Predictions of a model fitted to DFT for materials that may not exist:

With ML-r2SCAN, we obtain for Al and Y on each other's sites in tetragonal AlCdYS$_{4}$ (space group P4/nmm, tetragonal) (charge: 0) an energy to exchange two nearby atoms of 1.84 eV. With ML-r2SCAN, we obtain for Ge and Pd on each other's sites in cubic PdGe$_{3}$ (space group Im$\bar{3}$, cubic) (charge: 0) an energy to exchange two nearby atoms of 1.48 eV. With ML-r2SCAN, we obtain for Mg and Zn on each other's sites in cubic ZnLa$_{2}$Mg (space group Fm$\bar{3}$m, cubic) (charge: 0) an energy to exchange two nearby atoms of -0.04 eV. With ML-r2SCAN, we obtain for Pd and Bi on each other's sites in MgInBiPd8 (space group C2/m) (charge: 0) an energy to exchange two nearby atoms of 1.26 eV.